Within ML-r2SCAN+U, CaLaAlFeO6 in Pc is found to have a Fermi-level density of states g(E$_F$) in the presence of SOC of 0.092 per eV per atom.
B$_2$CaLaNi$_8$ in P6/mmm was studied in ML-r2SCAN, where its Fermi-level density of states g(E$_F$) in the presence of SOC equals 0.350 per eV per atom.